Q: What does ML-r2SCAN+rVV10 give for an orthorhombic LaGaO3 (100)/orthorhombic Fe3Al2Si4 (010) stack (remark: this method failed a lab check)?
A: The work of separation is 2.37 J/m².

Q: What does ML-r2SCAN with HSE06 band edges give for As on Ge's site in Ru2Ge3 (Pbcn) (remark: further charges may be stable)?
A: The transition level above valence band (+1/0) is 0.84 eV.

Task: estimate the ML-r2SCAN+rVV10 result for a wolframite InNbO4 (110)/cubic SrN2O6 (110) stack (remark: this method failed a lab check).
Answer: work of separation 0.67 J/m²

Q: What does ML-r²SCAN give for the interchange of one P atom and one Ni atom in NiP (Pnma, no. 62) (charge: 0)?
A: The energy to exchange two nearby atoms is 3.16 eV.

Q: What does ML-r²SCAN give for Rb6UH12 (Imma)?
A: The shear modulus is 8.6 GPa.

Task: estimate the ML-PBEsol+U result for Ag3MoF7 (Cm, no. 8).
Answer: static dielectric constant 10.5

Task: estimate the ML-r2SCAN+rVV10 result for a tetragonal HfSiS (001)/bcc Li (110) stack (remark: this method failed a lab check).
Answer: work of separation 1.24 J/m²

Task: estimate the ML-r2SCAN+U result for GdLaSb2O8 (I-4m2, no. 119).
Answer: formation energy -2.57 eV/atom

Task: estimate the ML-r2SCAN+rVV10 result for amorphous Zr78Ta16Mo6 oxide (remark: a learned potential made the glass).
Answer: density 5.98 g/cm³

Task: estimate the ML-r2SCAN with hybrid band edges result for the AlGaAs2–amorphous Ta0.8B0.2O2.3 interface (remark: a learned potential made the glass; this method failed a lab check).
Answer: electron barrier 0.39 eV

Q: What does ML-r2SCAN with HSE06 band edges give for BaSi on Ge (111) (remark: this method failed a lab check)?
A: The electron barrier is 0.62 eV.

Task: estimate the ML-r²SCAN result for Nb7Ru (I4/mmm).
Answer: formation energy -0.14 eV/atom

Task: estimate the ML-r2SCAN+U result for Mn11Nb2O20 (I41/a).
Answer: hole mass 6.0 m_e

Q: What does ML-r²SCAN give for amorphous Al51Hf30Cu19 oxide (remark: a learned potential made the glass)?
A: The static dielectric constant is 12.9.

Q: What does ML-r2SCAN+rVV10 give for a tetragonal K2MgH4 (001)/ilmenite-type CaSnO3 (0001) stack (remark: this method failed a lab check)?
A: The work of separation is 0.68 J/m².

Q: What does ML-r²SCAN give for a neutral missing Nb atom in Nb2FeB2 (P4/mbm, no. 127) (niobium-rich environment)?
A: The formation energy is 4.25 eV.